Neural-network predictions for known or invented materials (not simulated directly).

Calculations on the Ga0.5625In0.4375As/CdS interface grown on Zn0.125Cd0.875Se(001) with ML-HSE06 with spin–orbit coupling (remark: this method failed a lab check) yield an E_c(second layer) - E_c(first layer) of 0.2 eV. With ML-HSE06 with spin–orbit coupling, we obtain for In0.5Ga0.5As/In0.125Ga0.875As on InAs(001) (remark: this method failed a lab check) an E_c(second layer) - E_c(first layer) of 0.1 eV.